Estimated by a model fitted to DFT

| crystal | theory | remark | work of separation [J/m²] |
|---|---|---|---|
| P42/mnm CrO2(110) on Fm-3m Mg2Ge(110) | ML-predicted r²SCAN+rVV10 | this method failed a lab check: work of separation | 2.44 |
| Pm-3m FeNi3(110) on P63/mmc Ru(10-10) | ML-predicted r²SCAN+rVV10 | - | 4.39 |
| hexagonal SrPd₅(101̄0)/tetragonal TaRu(101) stack | ML-predicted r²SCAN+rVV10 | - | 4.46 |
| cubic Ta₃Al₂C(110)/cubic LaPd₃(110) stack | ML-predicted r²SCAN+rVV10 | - | 4.41 |
| I4/mmm Mn2Au(001) on Pm-3m HoHg(100) | ML-predicted r²SCAN+rVV10 | - | 2.75 |
| LaGaO₃(100) covered by Sr(111) | ML-predicted r²SCAN+rVV10 | this method failed a lab check: a work of adhesion's change between two substrates | 1.87 |
| trigonal PdTe₂(0001)/hexagonal C(0001) stack | ML-predicted r²SCAN+rVV10 | - | 0.35 |
| Pm-3m FeNi3(100) on Pm-3m AuZn(100) | ML-predicted r²SCAN+rVV10 | - | 3.72 |
| orthorhombic Sr₂Si(100)/hexagonal CdBr₂(0001) stack | ML-predicted r²SCAN+rVV10 | - | 0.52 |
| Pnma TiB(001) on Fm-3m CoO(100) | ML-predicted r²SCAN+rVV10 | this method failed a lab check: work of separation | 2.9 |
| hexagonal VB₂(101̄1)/tetragonal Mo₂N(100) stack | ML-predicted r²SCAN+rVV10 | - | 3.15 |
| I4/mmm Pt2Si(112) on Im-3m Cr(100) | ML-predicted r²SCAN+rVV10 | - | 3.45 |
| cubic Fe(100)/hexagonal Hf(0001) stack | ML-predicted r²SCAN+rVV10 | - | 5.09 |
| cubic CdO(100)/cubic Ca₃BiN(100) stack | ML-predicted r²SCAN+rVV10 | - | 1.38 |
| cubic Mg₂Sn(111)/cubic SiC₂N₄(111) stack | ML-predicted r²SCAN+rVV10 | - | 1.06 |
| polar orthorhombic hafnia-structured ZrO₂(110) covered by Al(001) | ML-predicted r²SCAN+rVV10 | this method failed a lab check: a work of adhesion's change between two substrates | 1.55 |
| rhombohedral KLaO₂(101̄4)/rhombohedral KBrO₃(112̄0) stack | ML-predicted r²SCAN+rVV10 | - | 0.58 |
| cubic ScAl₃(110)/SnSe(010) (Cmcm) stack | ML-predicted r²SCAN+rVV10 | this method failed a lab check: work of separation | 1.11 |
| cubic NiAl(111)/trigonal SrMg₂Sb₂(0001) stack | ML-predicted r²SCAN+rVV10 | this method failed a lab check: work of separation | 2.04 |
| hexagonal Lu(101̄1)/hexagonal AlTi₄N₃(0001) stack | ML-predicted r²SCAN+rVV10 | - | 3.41 |
| orthorhombic RuB₂(110)/orthorhombic ZrGe(110) stack | ML-predicted r²SCAN+rVV10 | - | 2.99 |
| Fm-3m InTe(100) on P3121 Te(10-10) | ML-predicted r²SCAN+rVV10 | this method failed a lab check: work of separation | 0.38 |
| cubic Ti₂C(100)/tetragonal V₈N(100) stack | ML-predicted r²SCAN+rVV10 | - | 4.31 |
| monoclinic TaAs₂(201̄)/tetragonal BaAu₂O₄(110) stack | ML-predicted r²SCAN+rVV10 | this method failed a lab check: work of separation | 1.61 |